At the ML-DFT (r2SCAN) level, F<sub>5</sub>H<sub>2</sub>Se<sub>7</sub>Y<sub>7</sub> (space group C2/m, No. 12) shows an enthalpy of formation of -2.74 eV atom⁻¹.
At the ML-r2SCAN, quasi-harmonic to first order level, BeNi<sub>2</sub>Si<sub>2</sub> (space group P-3m1, No. 164) shows a mean linear thermal expansion coefficient at room temperature from r2SCAN of 9.5 ppm/K.
At the ML-DFT (r2SCAN) level, a film of YAu on AlGaN<sub>2</sub>(10-10) shows a specific interface energy γ<sub>i</sub> of -0.28 J/m2.
According to ML-DD-RSH-CAM, S on As's site in RuAs3 (space group P-1) (remark: further charges may be stable) has a (+1/0) defect level above the top of the valence band of 1.12 eV.